Surrogate-model predictions

Im-3m W(110) on R-3 CaPtF6(12-32) was studied in ML-predicted r2SCAN+rVV10 (remark: this method failed a lab check: work of separation), where its work of separation equals 3.17 J/m². a rock-salt ThP(100)/rhombohedral Ge4As2Te7(0001) junction was studied in ML-predicted r2SCAN+rVV10 (remark: this method failed a lab check: work of separation), where its work of separation equals 0.9 J/m².